Estimated by a model fitted to DFT

ML-r²SCAN+rVV10 predicts that Cmcm TaB(010) on Fm-3m ThSe(100) has an ideal work of separation of 2.56 J m⁻². ML-r²SCAN+rVV10 gives Fm-3m ThP(100) on Pm-3m ScPt3(111) an ideal work of separation of 2.79 J m⁻². ML-r²SCAN+rVV10 predicts that Fm-3m Co2FeAl(110) on C2/m Pt3Si(10-1) has an ideal work of separation of 3.79 J m⁻². ML-r²SCAN+rVV10 predicts that the rhombohedral Ni3Se2(10-11)/cubic ZrC(100) interface has an ideal work of separation of 1.48 J m⁻². ML-r²SCAN+rVV10 gives the cubic Nb3Al2C(100)/cubic ZrB12(100) interface an ideal work of separation of 4.23 J m⁻². ML-r²SCAN+rVV10 gives P63/mmc Ta2AlC(0001) on Pnma LaGaO3(110) (remark: this method failed a lab check: work of separation) an ideal work of separation of 2.62 J m⁻². ML-r²SCAN+rVV10 predicts that the α-Al(111)/cubic Si(100) interface (remark: this method failed a lab check: work of separation) has an ideal work of separation of 1.76 J m⁻². ML-r²SCAN+rVV10 gives the L12 NbIr3(111)/cubic Laves phase HfMo2(111) interface an ideal work of separation of 5.88 J m⁻². ML-r²SCAN+rVV10 predicts that the cubic SrF2(111)/cubic BeS(110) interface has an ideal work of separation of 0.8 J m⁻². ML-r²SCAN+rVV10 gives Pm-3m YZn(110) on P63/mmc InSe(0001) (remark: this method failed a lab check: work of separation) an ideal work of separation of 1.46 J m⁻². ML-r²SCAN+rVV10 gives Pb(111) bonded to SnO2-terminated cubic perovskite-type BaSnO3(001) (remark: this method failed a lab check: a work of adhesion's change between two substrates) an ideal work of separation of 0.95 J m⁻². ML-r²SCAN+rVV10 gives the cubic Laves phase NdPt2(100)/cubic HfW2(100) interface an ideal work of separation of 5.18 J m⁻². ML-r²SCAN+rVV10 predicts that Cmcm TiSi2(001) on P63mc CuI(10-10) (remark: this method failed a lab check: work of separation) has an ideal work of separation of 1.14 J m⁻². ML-r²SCAN+rVV10 predicts that Cu(001) bonded to Si3N4(0001) (α-silicon nitride type) (remark: this method failed its lab check) has an ideal work of separation of 1.93 J m⁻². ML-r²SCAN+rVV10 predicts that I-42d CuInSe2(101) on R-3m RbLuO2(0001) has an ideal work of separation of 0.4 J m⁻². ML-r²SCAN+rVV10 predicts that the orthorhombic PdGe(011)/rutile CoF2(101) interface (remark: this method failed a lab check: work of separation) has an ideal work of separation of 0.64 J m⁻².